# Output of a DFT surrogate

With ML-r2SCAN, we obtain for the Ni2In/CdTe(110) interface an interface energy E_int of 0.44 J m-2.
With ML-r2SCAN+rVV10, we obtain for the (1 0 0) facet of orthorhombic thallium(III) selenide (Tl2Se3) (Pnma, No. 62) (from the bulk band edges) an ionization energy of 4.75 eV.
Calculations on an In monovacancy (VIn) in tetragonal InPo2Tl (I4/mcm, No. 140) with ML-DD-RSH-CAM (remark: further charges may be stable) yield a (0/−1) level relative to the valence band maximum of 0.01 eV.
Calculations on the junction between GaAs and InPSb (Sb content 31.25%) on a (001) GaAs substrate with ML-HSE06 with spin–orbit coupling (remark: this method failed a lab check) yield a CBM of the second layer relative to the first layer of -0.24 eV.